the In0.1875Ga0.8125As0.6875Sb0.3125/CdS heterojunction, strained to GaAs (001) was studied in ML-HSE06 with spin–orbit coupling (remark: this method failed a lab check), where its CBM of CdS relative to In0.1875Ga0.8125As0.6875Sb0.3125 equals -0.48 eV. Rb2Y2Al2OS6 [#162] was studied in ML-HSE06, where its ε∞ equals 4.01. a La2Sb/GaN(0001) Schottky junction was studied in ML-r2SCAN with HSE06 band edges (remark: this method failed a lab check), where its n-SBH equals 0.33 eV. The (100) surface plane of SrSeSb [#129] was studied in ML-r²SCAN, where its workfunction equals 3.74 eV. AlNbMoO7 [#14] was studied in ML-HSE06, where its estimated band gap equals 3.86 eV. Within ML-r²SCAN, Y5HgRu5Rh [#186] is found to have a G-modulus of 39.7 GPa. Within ML-r2SCAN+rVV10, 25.8Al2O3–27.7SiO2–26.4TiO2–20.1ZrO2 glass (mol%) (remark: a learned potential made the glass) is found to have an energy of formation from the elements of -3.23 eV/atom. The Si_Zr–Zr_Si double antisite in Zr2Si [#189] (charge: 0) was studied in ML-r²SCAN, where its energy required to interchange two atoms on nearby lattice sites equals 4.24 eV. Li3InSn3Bi2P6S3 [#29] (temperature: 300) was studied in ML-r²SCAN, where its mean κ_lat at room temperature with no phonon–isotope scattering (r2SCAN phonon BTE) equals 3.4 W/m·K. bilayer GaAgS was studied in ML-r2SCAN+rVV10 (remark: this method failed a lab check), where its work of separation W_sep equals 0.351 J m-2. Within ML-r²SCAN, 74.2SiO2–25.8Ta2O5 glass (mol%) (remark: a learned potential made the glass) is found to have a low-frequency dielectric constant of 7.7. Sr6In2P6Pd [#2] was studied in ML-HSE06, where its estimated band gap equals 1.29 eV.